Formula  Space group  Functional  Result
C16H21AlClCo  P-1  ML-r2SCAN+rVV10  hole effective mass mh* 20.6 m_e
K2Li2O4Sb  P-1  ML-r2SCAN+U  hole effective mass mh* 5.3 m_e
CrO9Rb3Zr2  C2/m  ML-r2SCAN+U  hole effective mass mh* 2.78 m_e
Cl4Fr2Se  I4/mmm  ML-r2SCAN+rVV10  hole effective mass mh* 15.9 m_e
Ag3F7Si  Cm  ML-DFT (r2SCAN)  hole effective mass mh* 9.1 m_e
TcTaS4·H2S  C2/c  ML-r2SCAN+U  hole effective mass mh* 1.59 m_e
AsFeTe  P2_1  ML-DFT (r2SCAN)  hole effective mass mh* 3.13 m_e
FeNiO5Zn3  P6_3/m  ML-DFT (r2SCAN)  hole effective mass mh* 13.8 m_e
BrF3O4Sb4  P-4m2  ML-r2SCAN+rVV10  hole effective mass mh* 1.64 m_e
C5H5Br2N3  Pbcn  ML-r2SCAN+rVV10  hole effective mass mh* 3.6 m_e
AlBa4BiO15Ti4  Cmmm  ML-DFT (r2SCAN)  hole effective mass mh* 2.07 m_e
TlSc3S5  P21/m  an ML model of a calculation of effective masses (r2SCAN on HSE06's structure, without spin-orbit coupling)  average effective mass of holes 0.79 m_e
CaH6KLa  P3  ML-DFT (r2SCAN)  hole effective mass mh* 2.41 m_e
CeCl8CuK2  P-1  ML-r2SCAN+rVV10  hole effective mass mh* 11.7 m_e
CuSe2Y  P3m1  ML-DFT (r2SCAN)  hole effective mass mh* 0.63 m_e
C14H14BaO8  P-1  ML-r2SCAN+rVV10  hole effective mass mh* 12.1 m_e